{"compound": "Sr2Ca2Bi2S", "space_group": "I4/mmm", "method": "ML-HSE06 hybrid DFT", "electronic permittivity": 9.0}
{"compound": "SrBe2AsP", "space_group": "I4mm", "system": "at 300 K", "method": "ML-r2SCAN meta-GGA", "isotopically pure lattice thermal conductivity [W/(m K)]": 7.0}